Estimates for ideal, clean interfaces

## LaZn₅ (10-10) on a MnPt (001) substrate
estimated r2SCAN+rVV10 results
ideal work of separation: 3.27 J m⁻²

## YZn (111) on an Er (10-10) substrate
estimated r2SCAN+rVV10 results
ideal work of separation: 2.45 J m⁻²

## YIr₂ (110) on a Ti₂AlC (0001) substrate
estimated r2SCAN+rVV10 results
ideal work of separation: 4.86 J m⁻²

## Nb₅Se₄ (110) on a hexagonal CdS (10-10) substrate
estimated r2SCAN+rVV10 results
remark: this method failed a lab check: work of separation
ideal work of separation: 0.95 J m⁻²

## P63mc AlN(10-10) on P-3m1 CaZn2As2(10-11)
estimated r2SCAN+rVV10 results
ideal work of separation: 1.07 J m⁻²

## cubic La (111) on a Nb (111) substrate
estimated r2SCAN+rVV10 results
ideal work of separation: 2.82 J m⁻²

## CoGe₂ (111) on an InTe (111) substrate
estimated r2SCAN+rVV10 results
ideal work of separation: 1.1 J m⁻²

## Fm-3m Ir(100) on P63/mmc Ru(10-11)
estimated r2SCAN+rVV10 results
ideal work of separation: 6.03 J m⁻²